Properties predicted by machine learning for known or invented materials

ML-r²SCAN gives Ta3N (#225) a Fermi-level density of states of 0.525 per eV per atom.
ML-r²SCAN predicts that InHf2Sb3 (#115) has a Fermi-level density of states of 0.356 per eV per atom.